These calculated values have been blurred a little, so none is exact.

For S on O's site next to interstitial H in monoclinic HfO2 (P21/c) (remark: a level of S_O–H_i may be missing), approximate r2SCAN gives the metastable (−/0) CTL above the VBM as about 2.03 eV.
When substitutional F on the O site paired with a vacancy on the Zr sublattice in m-zirconia (remark: F_O–v_Zr can rearrange into a lower defect) is treated with approximate HSE06, the metastable (2−/−) CTL above the VBM is 2.28 eV.
With exchange and correlation described by approximate HSE06, the metastable (7−/6−) CTL above the VBM for substitutional Ta on the Hf site paired with the O self-interstitial in ordered Hf0.5Zr0.5O2 (#7, an ordered alloy) (remark: the host may rearrange around Ta_Hf–O_i(-7); Ta_Hf–O_i(-7) may not be converged; some electrons of Ta_Hf–O_i(-7) may be the host's own) is 5.42 eV.
Estimated metastable (2−/−) CTL above the VBM for substitutional N on the O site paired with substitutional P on the Si site in zirconium silicate (ZrSiO4) (#141) (approximate HSE06): about 5.65 eV.
For a system consisting of substitutional Ag on the Cd site paired with substitutional Na on the Cd site in cadmium telluride (CdTe), the approximate r2SCAN metastable (2−/−) CTL above the VBM is 0.51 eV.
Approximate r2SCAN puts the metastable (−/0) CTL above the VBM for substitutional Mg on the Zr site paired with substitutional N on the O site in monoclinic zirconia (#14) at about 1.7 eV.
The approximate HSE06 result for the metastable (6+/7+) CTL above the VBM of C on O's site next to N on O's site in HfZrO4 (Pc, an ordered alloy) (remark: the host may rearrange around C_O–N_O(+7); C_O–N_O(+7) may not be converged; a level of C_O–N_O may be missing) is about 1.27 eV.
Turning to substitutional Ga on the Ge site paired with a vacancy on the O sublattice in rutile germanium dioxide, the approximate HSE06 metastable (−/0) CTL above the VBM amounts to 2.7 eV.
Question: For the H interstitial in zinc blende Si0.5Ge0.5 (an ordered alloy), what is the metastable (0/+) CTL above the VBM in approximate HSE06? Answer: 0.96 eV.
Result for substitutional Mg on the Si site paired with the O interstitial in β-silicon nitride (#176) (remark: Mg_Si–O_i can rearrange into a lower defect), approximate r2SCAN level, metastable (3−/2−) CTL above the VBM: about 2.89 eV.
The approximate HSE06 functional places the metastable (2−/−) CTL above the VBM for substitutional Ba on the Hf site paired with substitutional Ca on the Hf site in m-hafnium oxide (remark: the host may rearrange around Ba_Hf–Ca_Hf(-2)) at 1.33 eV.
Using approximate HSE06, we find that the metastable (2−/−) CTL above the VBM for Na on Mg's site next to interstitial H in MgO (Fm-3m) is 4.19 eV.
At the approximate HSE06 level, the metastable (+/2+) CTL above the VBM for B on C's site next to F on C's site in 4H-SiC (P63mc) is about 1.39 eV.
The approximate r2SCAN metastable (−/0) CTL above the VBM for substitutional C on the O site paired with substitutional Si on the Hf site in hafnium oxide (HfO2) (#29) is 2.3 eV.
Within the approximate r2SCAN approximation, the metastable (−/0) CTL above the VBM for Sn on Ga's site next to a vacancy of Ga in InGaZnO4 (P2/m, an ordered alloy) takes the value 0.43 eV.
Here the metastable (2−/−) CTL above the VBM for substitutional N on the O site paired with a vacancy on the O sublattice in zircon-type ZrSiO4 is given by approximate HSE06 as about 6.19 eV.
